All values below are estimates from a machine-learned model of what the named method would give, not calculations or measurements. Some random noise has been added.

Question: For delafossite-type PdCoO2(01-12) coated with Ag(001), with an amount of N equivalent to 2/3 ML at the boundary (remark: this method has passed no lab check, and failed one on pairs that react), what is the work of separation (relaxed separated slabs minus the joined interface, per unit area, with the impurity on its preferred side) in surrogate r2SCAN+rVV10? Answer: 0.61 J/m2.
Our surrogate HSE06 estimate of the neutral complex binding energy for B substituting for Ga in the first coordination shell of an interstitial Cr atom in GaP (F-43m) is 0.7 eV.
Method: surrogate r2SCAN+rVV10; property: relaxed separation work (lower of the values for leaving the impurity on the film or on the substrate); structure: the Rh(111)/calcite-type CaCO3(10-14) boundary decorated with 3.7 atoms of Al per square nanometre (remark: this method failed a lab check: a work of adhesion's change between two substrates); value: 1.06 J/m².
Note that the surrogate HSE06 binding energy (separated minus paired, all defects neutral) for SiGe, ordered as zinc blende (the real alloy is random) with a single B interstitial sitting right next to the Mn-on-Si substitution is 3.49 eV.
The binding energy (separated minus paired, all defects neutral) that surrogate HSE06 assigns to an extra F atom between lattice sites paired with Ta at an interstitial site at nearest-neighbour distance in GeO2 (P3121) is about 5.2 eV.
Surrogate HSE06 predicts the defect-defect binding energy for a complex of Au at a site normally held by Si and Br at a site normally held by Si at nearest-neighbour separation in silicon (remark: all defects neutral) to be about 2.3 eV.
We report the surrogate r2SCAN+rVV10 separation energy per unit area (after relaxation, impurity kept on the side that minimizes the energy) for an overlayer of NiAl(110) on B-ended aluminium diboride-type ZrB2(0001) with Al at a dose of 1.0e15 cm^-2 at the buried interface (remark: this method has passed no lab check, and failed one on pairs that react) as about 4.0 J/m2.
The surrogate r2SCAN value of the interfacial segregation energy for an interstitial Li atom at the interface that Si(001) forms with YSb (remark: an idealized interface) is -0.73 eV.
The surrogate r2SCAN relaxed film-substrate work of separation for the Mo(110)/Mo-ended SrMoO3(001) (cubic perovskite structure) boundary decorated with C at 1/3 monolayer coverage (remark: not checked against measurements) is about 2.0 J/m2.
